ML estimates for known or invented materials.

1. a-Si0.66Al0.34O0.896N0.623: ML-r²SCAN with HSE06's shift (remark: a learned potential made the glass; this method failed a lab check) predicted Tauc gap 5.32 eV
2. a-P12As3Ge85: ML-r²SCAN with HSE06's shift (remark: a learned potential made the glass; this method failed a lab check) predicted Tauc gap 0.47 eV
3. amorphous 86.9ZrO2–4.7La2O3–8.4SiO2 (mol%): ML-r²SCAN with HSE06's shift (remark: a learned potential made the glass; this method failed a lab check) predicted Tauc gap 5.19 eV
4. amorphous 51.1HfO2–35.2GeO2–13.6Ta2O5 (mol%): ML-r²SCAN with HSE06's shift (remark: a learned potential made the glass; this method failed a lab check) predicted Tauc gap 5.06 eV
5. amorphous 63.9Al2O3–36.1MgO (mol%): ML-r²SCAN with HSE06's shift (remark: a learned potential made the glass; this method failed a lab check) predicted Tauc gap 5.21 eV
6. amorphous 58.8Y2O3–16.7Al2O3–24.6HfO2 (mol%): ML-r²SCAN with HSE06's shift (remark: a learned potential made the glass; this method failed a lab check) predicted Tauc gap 5.50 eV
7. a-Al0.58Hf0.29Ga0.09Zr0.04O0.958N0.472: ML-r²SCAN with HSE06's shift (remark: a learned potential made the glass; this method failed a lab check) predicted Tauc gap 4.06 eV
8. amorphous 68.8HfO2–13.8TiO2–5.8P2O5–11.6SiO2 (mol%): ML-r²SCAN with HSE06's shift (remark: a learned potential made the glass; this method failed a lab check) predicted Tauc gap 4.40 eV